Properties predicted by machine learning for possibly hypothetical materials (not simulated directly)

Crystal; Symmetry; Method; Young's modulus [GPa]
Sc₃In₃C₂O₂F₂₀; P1; ML-r²SCAN; 41.1